Machine-learning estimates, not calculations

HfZrO4 in Pc, Fe on Zr's site next to interstitial K, an ordered alloy by estimated HSE06 => binding energy of the complex (> 0 is attractive) for Fe_Zr (q = +1) + K_i (q = +1) → (Fe_Zr-K_i) (q = +2) 0.2 eV
diamond cubic silicon, complex of substitutional Pd and the Cr interstitial by ML-predicted HSE06 => binding energy of the complex (> 0 is attractive) for n-type limit, E_F = E_c 1.35 eV